About these data: all values are estimated by a machine-learned model of the named method and are neither calculated nor measured. Some random noise has been added.

With ML-estimated HSE06, the interstitial binding energy (relative to the existing neutral cluster and a distant neutral interstitial, positive if bound) for Ge (Fd-3m) containing the Hf interstitial attached to a single Mg2V defect is 2.0 eV.
Next is the nearest-neighbour configuration of Ag on the Ge sublattice and an interstitial Pd atom in SiGe, where ML-estimated HSE06 puts the pair stabilization energy (energy saved by combining two neutral defects into a neutral complex) at 1.19 eV.
For the complex formed when a single S interstitial joins a vacancy whose nearest neighbours include three Zn in Ge, the interstitial detachment energy (cost of moving the added interstitial far from the cluster, all species neutral) expected from ML-estimated HSE06 is 4.94 eV.
Entry for the S interstitial held at the dopant-decorated vacancy Sb3V in Si: ML-estimated HSE06 interstitial binding energy (relative to the existing neutral cluster and a distant neutral interstitial, positive if bound) = about 1.76 eV.
For the P-on-Ge substitution next to substitutional Li on the Ge site in SiGe, ordered as zinc blende (the real alloy is random), the neutral-pair binding energy (positive when the pair is more stable than its separate neutral parts) expected from ML-estimated HSE06 is 1.28 eV.
